Please note that all values here are machine-learned estimates of the indicated method's results, not actual calculations or measurements. Some random noise has been added.

Based on ML-estimated HSE06 hybrid DFT, the binding energy for neutral pair from neutral constituents (positive if bound) for the copper-nitrogen pair (CuLa–NO) in rhombohedral lanthanum aluminum oxide (R-3c) is estimated at 0.48 eV.
For reference, the ML-estimated HSE06 hybrid DFT association energy for neutral pair from neutral constituents (positive = bound) for Cr on Ti's site next to Na on Ti's site in rutile TiO2 (P42/mnm) is 1.9 eV.
The ML-estimated HSE06 hybrid DFT data give the Eb (neutral pair from neutral constituents, isolated defects minus complex) for bismuth at the scandium position neighboring hydrogen at the oxygen position in cubic Sc₂O₃ as about 3.4 eV.
If ML-estimated HSE06 hybrid DFT is used for a Si substitutional on Ga paired with a Pt substitutional on Ga (Si<sub>Ga</sub>–Pt<sub>Ga</sub>) in GaAs, the resulting binding energy (positive if they attract) (between neutral defects) is 0.4 eV.
With ML-estimated HSE06 hybrid DFT, the pairing energy (neutral defects, positive means attraction) for the Nb_{i}–Sr_{Cu} pair in cuprite (cuprous oxide) is 1.70 eV.
The table lists the ML-estimated HSE06 hybrid DFT binding energy (positive if they attract) (between neutral defects) for the complex formed by the chromium interstitial and a vacant sulfur site (Cr_i–Va_S) in 2H-MoS2 (P63/mmc) as 1.4 eV.
For the Fe interstitial adjacent to the Sc interstitial (Feᵢ–Scᵢ) in InGaZnO₄ (P2/m, no. 10, alloy in an ordered configuration), the pairing energy (positive = bound) for neutral pair from neutral constituents expected from ML-estimated HSE06 hybrid DFT is -0.84 eV.
Modelling a nearest-neighbor P_O–Zn_Ti pair in anatase TiO2 (I4_1/amd) with ML-estimated HSE06 hybrid DFT, one finds that the complex binding energy for neutral pair from neutral constituents (isolated defects minus complex) is 2.7 eV.
For reference, the ML-estimated HSE06 hybrid DFT binding energy (positive if they attract) (between neutral defects) for a pair made of a silicon dopant on a zinc site and a copper dopant on a zinc site (Si_Zn–Cu_Zn) in ZnO (zinc oxide) is 3.0 eV.
The ML-estimated HSE06 hybrid DFT number for the pairing energy (neutral defects, positive = bound) of Bi on O's site next to interstitial Ti in rutile GeO2 (P42/mnm) is 0.69 eV.
Modelling a defect pair of a Ta interstitial defect and vanadium at the B position in h-BN with ML-estimated HSE06 hybrid DFT, one finds that the binding energy (positive if they attract) (between neutral defects) is 1.9 eV.
For reference, the ML-estimated HSE06 hybrid DFT association energy (neutral pair from neutral constituents, isolated defects minus complex) for the complex formed by a Co interstitial and a W interstitial (Co(i)–W(i)) in 4H-SiC (P6_3mc) is 2.0 eV.
[ML-estimated HSE06 hybrid DFT] The binding energy (positive means attraction) for neutral defects for Cu on Hf's site next to interstitial Ta in HfO2 (Pca21) is 8.5 eV.
For the pair binding energy (neutral pair from neutral constituents, positive if bound) for Ag in an interstitial position complexed with Nb in an interstitial position (Ag_i–Nb_i) in h-BN, the ML-estimated HSE06 hybrid DFT value is about 1.4 eV.
If you need the binding energy (positive if they attract) (between neutral defects) for Sn on Al's site next to Y on Al's site in α-Al2O3 (R-3c), ML-estimated HSE06 hybrid DFT gives 0.7 eV.
